A machine-learned model estimated all of the following values to approximate the stated functional; they are not calculations or measurements. Some random noise has been added.

The table lists the ML-estimated r2SCAN segregation energy (negative when the best interface site is more stable than a site inside the semiconductor) for the N-on-Si substitution at the plane of contact between Yb (fcc) and Si(001) (remark: an idealized interface) as -2.5 eV.
In this work, the dopant segregation energy for the Fe interstitial at the Ni3Ge/Ge(111) interface (remark: an idealized interface) at the ML-estimated r2SCAN level is about -2.0 eV.
Q: What is the ML-estimated r2SCAN energy of segregation (dopant at the optimal interface site minus dopant in the semiconductor) for a single Al interstitial at the interface of amorphous HfO2 on Si(001) (remark: an idealized interface; a learned potential made the glass)? A: about -4.9 eV.
In the ML-estimated r2SCAN description of substitutional Zn sitting between the Mo3Ge film and the Ge(110) surface (remark: an idealized interface), the minimum segregation energy (interface minus semiconductor interior, at the most favourable site) is about -0.7 eV.
For the Pd interstitial at the Yb3Ge5 (AlB2 type with ordered vacancies)/SiGe(001) interface (remark: an idealized interface), ML-estimated r2SCAN gives the interface segregation energy (lowest-energy interface site minus semiconductor bulk site) as -2.45 eV.
When the Sb-on-Ge substitution at the boundary between Ge(001) and a film of La5Si3 (relaxed from COD 1531377) (remark: an idealized interface) is treated with ML-estimated r2SCAN, the interfacial segregation energy is about -1.4 eV.
Here the interfacial segregation energy for a single Ru interstitial at the plane of contact between amorphous Zr0.9Al0.1O1.95 and Si(001) (remark: an idealized interface; a learned potential made the glass) is given by ML-estimated r2SCAN as -0.4 eV.
For the LaSi/Ge(110) heterointerface hosting substitutional Al (remark: an idealized interface), the segregation energy (minimum dopant energy over interface sites minus its energy within the semiconductor) expected from ML-estimated r2SCAN is -0.2 eV.
For the Cu_i defect at the Si(001) face beneath a layer of YRh2 (remark: an idealized interface), the ML-estimated r2SCAN segregation energy (dopant energy at the best interface site minus that inside the semiconductor) is -1.8 eV.
